Surrogate-model predictions

| compound | symmetry | system | method | remark | result |
|---|---|---|---|---|---|
| HfZrO4 | Pc | Mg at a Hf site beside substitutional Ba on the Zr sublattice, an ordered alloy | ML-estimated HSE06 | - | complex binding energy for total charge 0 1.85 eV |
| o-HfO2 | Pca21 | 1NN complex of Cu at an interstitial site with Mn substituting for Hf | estimated HSE06 | shallow levels aren't counted | ε(0/-1) − E_V 3.05 eV |
| 4H-SiC | P63mc | gallium in place of one carbon atom beside gold replacing a silicon atom | estimated HSE06 | - | association energy for Au_Si(0) + Ga_C(+2) → Au_Si–Ga_C(+2) 2.04 eV |
| rutile GeO2 | - | Fe interstitial beside F substituting for O | ML-estimated HSE06 | - | binding energy (positive if they attract) (between neutral defects) 0.33 eV |
| wurtzite AlN | - | Mn interstitial next to Ca occupying one Al site | ML-HSE06 | - | binding energy of the -1 complex 0.37 eV |
| θ-Al2O3 | - | single Ta atom replacing Al as a nearest neighbour of the Hf-on-Al substitution | surrogate HSE06 | - | stabilization energy of the pair in Hf_Al(-1) + Ta_Al(-1) → Hf_Al–Ta_Al(-2) 1.2 eV |
| α-quartz SiO2 | - | tellurium on the oxygen site beside aluminum on the silicon site | estimated HSE06 | - | fixed-charge binding energy for Al_Si(+1) + Te_O(+2) → Al_Si–Te_O(+3) 4.33 eV |
| zincite (ZnO) | - | Cr interstitial beside a missing O atom | ML-estimated HSE06 | - | stabilization energy of the pair in v_O(0) + Cr_i(+2) → v_O–Cr_i(+2) 0.79 eV |